Properties predicted by machine learning for real and hypothetical materials (not simulated directly)

InP/GaAs₁₋ₓPₓ (x = 0.1875) heterojunction on a (110) GaAs₀.₈₇₅P₀.₁₂₅ substrate by ML-HSE06 with spin–orbit coupling (remark: this method failed a lab check) → valence band offset Ev(InP) − Ev(GaAs₀.₈₁₂₅P₀.₁₈₇₅) -0.11 eV
ThTaSnBiTe₃S₄ [P1̄] by ML-r²SCAN+rVV10 → hole eff. mass 0.87 m_0
amorphous 46.2B₂O₃·48.5SiO₂·5.3La₂O₃ by ML-r²SCAN+rVV10 (remark: a learned potential made the glass) → formation energy E_f -2.77 eV per atom
ZrPt₃/3C-SiC (001) stack by ML-r2SCAN → interfacial energy 1.17 J/m²
orthorhombic Si₂N₂O (110)/cubic FeSi (110) stack by ML-r²SCAN+rVV10 with HSE06 band edges → valence band offset Ev(Si₂N₂O) − Ev(FeSi) -2.05 eV
Cu₄Ga₄Ge₇P₁₂Se₄ [P1] by ML-HSE06 → E_form -0.31 eV per atom
CuPO3 [R-3], (01-12) surface, from the bulk band edges by ML-r2SCAN → valence band maximum below the vacuum level 5.50 eV
film of trigonal HfS₂ (0001) on tetragonal CuInS₂ (103) by ML-r²SCAN+rVV10 (remark: this method failed a lab check) → ideal work of separation 0.29 J/m²
Bi₂Si₂O₇ [C2/m], H at an interstitial site (Hᵢ) by an ML model of the study of a defect (r²SCAN, against HSE06's band edges) (remark: further charges may be stable) → formation energy of the defect with the Fermi level at mid-gap, under growth conditions that favour it 0.45 eV
Pb(111) on Y2SiO5(−111) (X2 oxyorthosilicate structure) by ML-r²SCAN+rVV10 with HSE06 band edges → n-SBH 2.93 eV
Y4SeS3 [Pm-3m] by ML-r2SCAN → E_form -2.20 eV per atom
Cu2GaCl6 [P-1] by ML-HSE06 → estimated band gap 0.95 eV
Yb₂Dy₆MnAl₃Co₈ [C2/m] by ML-r2SCAN (remark: 4f levels left out) → estimated band gap 0.00 eV
FePd7Ga2 [I4/mmm], (103) surface by ML-RPBE → nitrogen adsorption energy calculated with the RPBE functional 0.75 eV
CsErCaTe₃ [Cmcm] by ML-r²SCAN and r²SCAN+rVV10 → high-frequency dielectric constant 5.65
Na₂SO₃ (disodium sulfite) [P3̄], (112̄0) face by ML-r2SCAN → surface formation energy 0.36 J/m²
BaGa₄O₇ [C2/c] by ML-r2SCAN → r2SCAN-BTE orientationally averaged lattice thermal conductivity at 300 K in the isotopically pure limit 4.6 W m⁻¹ K⁻¹
Ga₈CON₆ [Fm3̄m] by ML-r2SCAN → G 138 GPa
Li2CuTiO4 [Ama2] by ML-r²SCAN+U+rVV10 → E_form -2.31 eV per atom
crystalline YC on an Al₂O₃ substrate, interfacial oxygen 4.5 nm⁻² by ML-r2SCAN (remark: a learned potential made the glass) → rigid work of separation 2.93 J/m²
CuNiSnS₃ [P2₁2₁2₁], Cu-on-Ni antisite defect (Cu_Ni) by ML-r²SCAN with HSE06 band edges (remark: further charges may be stable) → acceptor ionization energy (−/0) 0.81 eV
Y₄AgPd₂ [R3̄m] by ML-r2SCAN → E_form -0.56 eV per atom
amorphous SiO₂/HfO₂ with a mixed-oxide dipole layer (75% Ti, 25% Zr) by ML-r2SCAN (remark: a learned potential made the glass; this method failed a lab check; the HfO2 is largely crystalline) → change in threshold voltage -0.066 V
amorphous Y56Si44 oxynitride with 17% N by ML-r2SCAN (remark: a learned potential made the glass) → estimated bandgap energy with band tails included 3.72 eV